Estimated by a model fitted to DFT

rock-salt MgO, hafnium substituting for magnesium next to tin substituting for magnesium
functional: ML-HSE06
complex binding energy (Hf_Mg^2+ + Sn_Mg^0 ⇌ (Hf_Mg–Sn_Mg)^2+, > 0 is attractive): 0.36 eV

baddeleyite-type HfO2, niobium substituting for hafnium next to a nickel interstitial defect
functional: ML-HSE06
complex binding energy (Nb_Hf^+ + Ni_i^2+ ⇌ (Nb_Hf–Ni_i)^3+, > 0 is attractive): -0.31 eV

sinoite (Si2N2O), manganese substituting for silicon next to zinc substituting for silicon
functional: ML-predicted HSE06
complex binding energy (E_F at midgap, > 0 is attractive): -0.31 eV

3C-SiC in F-43m, Bi on C's site next to Sn on Si's site
functional: ML-predicted HSE06
complex binding energy (E_F at midgap, > 0 is attractive): -0.32 eV